These notes report only estimates from a machine-learned model of what the named methods would give, not calculations or measurements. Some random noise has been added.

Checked the ML-HSE pair binding energy (> 0 is attractive) for neutral pair from neutral constituents for N incorporated on the O sublattice next to Na incorporated on the Al sublattice in corundum (aluminum(III) oxide) and got about 0.3 eV.
This section concerns interstitial Ag next to interstitial Au in beta-Si3N4 (P63/m), whose binding energy of the complex for neutral defects (positive = bound) in ML-HSE is 2.9 eV.
For a vacancy of N next to Zn on B's site in h-BN, the ML-HSE association energy (neutral defects, positive means attraction) is about 6.2 eV.
The ML-HSE functional places the binding energy (positive if they attract) (between neutral defects) for a defect pair of a sulfur dopant on an oxygen site and a vacant zinc site in wurtzite zinc oxide (P6_3mc) at 0.75 eV.
With exchange and correlation described by ML-HSE, the E$_{b}$ (positive if bound) for neutral pair from neutral constituents for the complex formed by selenium substituting for oxygen and strontium substituting for zinc (SeO–SrZn) in ZnO is -0.4 eV.
The ML-HSE result for the binding energy (positive if they attract) (between neutral defects) of a complex of a Br substitutional on C and an interstitial Fe atom in zinc-blende SiC is 1.2 eV.
The predicted binding energy (positive if they attract) (between neutral defects) for a vacancy of Te next to F on Te's site in ZnTe (F-43m), using ML-HSE, is 0.64 eV.
Estimated binding energy (positive if they attract) (between neutral defects) for the complex formed by a substitutional antimony impurity at the oxygen site and chlorine at an interstitial site in hexagonal lanthana (No. 164) (ML-HSE): 0.3 eV.
For the binding energy (positive if they attract) (between neutral defects) of a Br dopant on a F site complexed with a Cl dopant on a F site (Br_F–Cl_F) in fluorite calcium fluoride, ML-HSE yields -0.7 eV.
Modelling interstitial Mn neighboring interstitial Ru in cubic boron arsenide with ML-HSE, one finds that the pairing energy (neutral defects, isolated defects minus complex) is 1.4 eV.
Applied to a tin substitutional on nitrogen paired with a vacancy on the nitrogen sublattice in sinoite (Si₂N₂O), ML-HSE gives the pairing energy for neutral defects (positive if bound) as 3.1 eV.
When a Zr vacancy defect neighboring a Fe interstitial in monoclinic ZrO2 (P21/c) is treated with ML-HSE, the E_b (neutral pair from neutral constituents, energy cost of separating the pair) is 8.9 eV.
The ML-HSE data give the E_bind for neutral defects (positive means attraction) for Mo on Ti's site next to N on O's site in anatase TiO2 (I41/amd) as 1.4 eV.
The ML-HSE result for the association energy (energy cost of separating the pair) for neutral defects of a Sn-for-In substitution adjacent to a B-for-In substitution in InP is -0.01 eV.
